Estimates, from a fitted model

ML-estimated thermal conductivity [W/m·K]
AlSiTe3: 1.24
Sr4TbB3O10: 1.50
CuCd: 167
In4Br2O11: 2.82
Bi5CaRb9Te9Se4: 0.371
V3PS4 (#31): 3.45
Si0.94Ga0.06: 25.1
Mg0.8Tm0.001Mo1.199O4: 3.99
Cs3La2I6Cl3: 0.458
Al2BaC2: 8.7
Rb3CdCl3I2: 0.55
SnZnPSb (#122): 3.03
NiP2Eu: 8.7
sodium tetrachlorobismuthate (NaBiCl4): 0.54
Ca5Al2Sn6: 10.9
HgKP: 2.06
HgTiS3: 0.81
PCSClO2: 2.19
Ca0.2Zn0.8MgC2O6: 3.69
SnBeP2: 19.3
Sb13Se17Br3: 0.74
InEu3Sb3: 1.06
BiS4ClF10: 0.77
Ba0.85Ca0.15Se: 2.42
Nb2Co4Se9: 1.91
SnBeAs2: 11.1
Ga2ZnGeSe6 (#146): 1.44
Mg2Ge0.5Si0.5: 4.09
Li4SN2O6: 1.68
InMgSe2Br: 1.54
Pd3Hf3Sb4: 2.33
Yb0.24Sc0.76BO3: 7.6